Within ML-r2SCAN meta-GGA, orthorhombic Sr₂PtAgGe₄ (No. 38) is found to have an ε_2^inter(1 eV) of 22.7.

trigonal Ag₆CrF₁₂ (No. 156) was studied in ML-r2SCAN meta-GGA, where its ε_2^inter(1 eV) equals 2.29.

Within ML-r2SCAN meta-GGA, orthorhombic Ce₄Cr₂Cl₅ (No. 71) is found to have an ε_2^inter(1 eV) of 8.0.

Within ML-r2SCAN meta-GGA, orthorhombic K₃BaPt₈ (No. 19) is found to have an ε_2^inter(1 eV) of 26.0.

Within ML-r2SCAN meta-GGA, tetragonal Hf₄NiPd (No. 123) is found to have an ε_2^inter(1 eV) of 34.7.

Within ML-r2SCAN meta-GGA, tetragonal Y₂PtZnC (No. 123) is found to have an ε_2^inter(1 eV) of 20.2.

orthorhombic Hf₆CoRu₅ (No. 71) was studied in ML-r2SCAN meta-GGA, where its ε_2^inter(1 eV) equals 21.1.

Within ML-r2SCAN meta-GGA, orthorhombic La₃Rh₄Zn₄ (No. 71) is found to have an ε_2^inter(1 eV) of 38.9.

Within ML-r2SCAN meta-GGA, monoclinic ScAu₆Mg (No. 12) is found to have an ε_2^inter(1 eV) of 40.2.

Within ML-r2SCAN meta-GGA, orthorhombic LaGa₂Au₁₀ (No. 69) is found to have an ε_2^inter(1 eV) of 54.6.

Within ML-r2SCAN meta-GGA, tetragonal Mg₂NiIn (No. 123) is found to have an ε_2^inter(1 eV) of 39.0.

Within ML-r2SCAN meta-GGA, cubic GaTa₄Se₄S₄ (No. 216) is found to have an ε_2^inter(1 eV) of 1.80.

Within ML-r2SCAN meta-GGA, monoclinic AuInGa₃ (No. 11) is found to have an ε_2^inter(1 eV) of 83.

Within ML-r2SCAN meta-GGA, orthorhombic SrCa₂Mg₃Cu₂₁Ni₂ (No. 42) is found to have an ε_2^inter(1 eV) of 37.8.

Within ML-r2SCAN meta-GGA, tetragonal Ru₄ZnSn₆ (No. 121) is found to have an ε_2^inter(1 eV) of 19.9.

tetragonal MgRuSi₂ (No. 119) was studied in ML-r2SCAN meta-GGA, where its ε_2^inter(1 eV) equals 15.6.

tetragonal ScHfSb₂ (No. 141) was studied in ML-r2SCAN+rVV10, where its ε_2^inter(1 eV) equals 12.0.

TiNb6Mo5 (Cmmm) was studied in ML-r2SCAN meta-GGA, where its ε_2^inter(1 eV) equals 43.8.

trigonal Ba₂IrSc₆ (No. 164) was studied in ML-r2SCAN meta-GGA, where its ε_2^inter(1 eV) equals 29.8.

Within ML-r2SCAN meta-GGA, cubic CoIrGe (No. 216) is found to have an ε_2^inter(1 eV) of 28.6.

Within ML-r2SCAN meta-GGA, tetragonal YFeCu (No. 107) is found to have an ε_2^inter(1 eV) of 32.0.

Within ML-r2SCAN meta-GGA, monoclinic Ti₃Nb₉Zn₂Ge₂Ir₂ (No. 6) is found to have an ε_2^inter(1 eV) of 50.4.

orthorhombic La₂PdCuMg₄ (No. 38) was studied in ML-r2SCAN meta-GGA, where its ε_2^inter(1 eV) equals 34.8.

tetragonal Sc₂NbNi (No. 123) was studied in ML-r2SCAN meta-GGA, where its ε_2^inter(1 eV) equals 44.9.